Machine-learning estimates, not calculations

compound & theory & remark & work of separation (WoS) [J/m²] \\
\hline
Cmcm InI(010) on R-3 BaSnF6(01-12) & ML-estimated r2SCAN+rVV10 & - & 0.28 \\
P42/mnm Ti2N(110) on P-3m1 Pd3P2S8(0001) & ML-estimated r2SCAN+rVV10 & this method failed a lab check: work of separation & 4.01 \\
Pmmn TaNi3(001) on P63/mmc Hf(10-10) & ML-estimated r2SCAN+rVV10 & - & 4.71 \\
tetragonal InGaP2(001) [zincblende (100)]/cubic SrSe(100) & ML-estimated r2SCAN+rVV10 & - & 0.56 \\